According to ML-r2SCAN, MnCu$_{7}$ (space group Fm$\bar{3}$m, no. 225) has a transverse wave speed c$_{T}$ of 2.53 km/s. According to ML-r2SCAN, La$_{2}$Pd$_{3}$Ga (space group Fmmm, no. 69) has a transverse wave speed c$_{T}$ of 1.27 km/s. At the ML-r2SCAN level, Dy$_{12}$Sc$_{3}$Ge$_{3}$PSe$_{11}$ (space group P$\bar{6}$m2, no. 187) shows a transverse wave speed c$_{T}$ of 2.57 km/s. At the ML-r²SCAN+rVV10 level, C$_{3}$H$_{5}$N$_{4}$NaO$_{6}$ (space group P2$_{1}$/c, no. 14) shows a transverse wave speed c$_{T}$ of 2.14 km/s. According to ML-r2SCAN, Y$_{2}$Ta$_{4}$Re$_{3}$Si$_{12}$ (space group R3m, no. 160) has a transverse wave speed c$_{T}$ of 3.60 km/s. At the ML-r2SCAN level, Y$_{3}$GeC (space group Cmcm, no. 63) shows a transverse wave speed c$_{T}$ of 3.23 km/s. According to ML-r2SCAN, Y2RuPd3P4 (space group P-4m2) has a transverse wave speed c$_{T}$ of 2.48 km/s. At the ML-r2SCAN level, AgCrSiSe2S2 (space group Imm2) shows a transverse wave speed c$_{T}$ of 2.56 km/s.